| crystal | symmetry | system | method | remark | result |
|---|---|---|---|---|---|
| amorphous zirconium-nitrogen (45 at.% Zr and 55 at.% N, mass density 2.413 g cm⁻³) | - | - | ML-r2SCAN+rVV10 | a learned potential made the glass | E 183 GPa |
| amorphous Zn40S38Ge22 oxide | - | - | ML-r2SCAN+rVV10 | a learned potential made the glass | mass per unit volume 3.89 g cm⁻³ |
| Pm (0001)/CaZn$_{2}$As$_{2}$ (10$\bar{1}$1) interface | - | - | ML-r2SCAN+rVV10 with HSE06 band edges | this method failed a lab check; 4f levels left out | barrier height Φ$_{Bn}$ 0.54 eV |
| amorphous Ta-Bi-Al-Zn-O (cation ratio Ta:Bi:Al:Zn = 69:15:9:7) | - | - | ML-r2SCAN+rVV10 | a learned potential made the glass | E 86 GPa |
| face-centered cubic elemental rhodium | - | dilute limit of Y doping | ML-r2SCAN | - | solution energy referenced to the solute's elemental chemical potential -1.12 eV |
| barium cadmium americium oxide (Ba$_{2}$CdAmO$_{6}$) | Fm$\bar{3}$m | (1 1 0)-oriented surface | ML-r2SCAN | - | VBM depth below vacuum 5.28 eV |
| TiAl (101)/MgF$_{2}$ (101) (rutile type) | - | - | ML-r2SCAN+rVV10 | this method failed a lab check | work of separation 0.73 J/m2 |
| amorphous Ge31Sb26Te23S20 | - | - | ML-r2SCAN | a learned potential made the glass | static relative permittivity ε$_{r}$ 30.4 |
| yttrium digermanate (Y$_{2}$Ge$_{2}$O$_{7}$) | C2/m | $\mathrm{v_{Ge}}$ | ML-r2SCAN with HSE06 band edges | further charges may be stable | (0/-) charge transition level above the VBM 2.90 eV |
| α-In$_{2}$Se$_{3}$ monolayer (tetrahedral In down) contacted by 1T-TaS$_{2}$ | - | - | ML-r2SCAN+rVV10 with HSE06 band edges | this method failed a lab check | barrier height Φ$_{Bn}$ 1.10 eV |
| Cu$_{3}$Au (111)/LiAlO$_{2}$ (100) (γ-LiAlO2 type) | - | - | ML-r2SCAN+rVV10 | this method failed a lab check | work of separation 0.54 J/m2 |
| HoNbB$_{2}$O$_{7}$ | P$\bar{6}$m2 | - | ML-r2SCAN | - | average linear thermal expansivity at T = 300 K 2.3 ppm/°C |